SV2Au2C2 (space group P63/mmc) / ML-r2SCAN meta-GGA / formation energy from the elements: -0.36 eV per atom
ZnPtV2O8 (space group C2/m) / ML-r2SCAN+U / formation energy from the elements: -1.82 eV per atom
YIn(PO4)2 (space group I-4m2) / ML-r2SCAN meta-GGA / formation energy from the elements: -2.76 eV per atom
RbAuTe2 (space group P4/mbm) / ML-r2SCAN+rVV10 / formation energy from the elements: -0.59 eV per atom
Y3HfZrNi19B14 (space group Imma) / ML-r2SCAN meta-GGA / formation energy from the elements: -0.51 eV per atom
CuInGeSe4 (space group I-4) / ML-r2SCAN+rVV10 / formation energy from the elements: -0.44 eV per atom
MgSc2RuTe6 (space group P4/mmm) / ML-r2SCAN+rVV10 / formation energy from the elements: -0.78 eV per atom
Ba2Sc3Ti4Mn (space group P-4m2) / ML-r2SCAN meta-GGA / formation energy from the elements: 0.18 eV per atom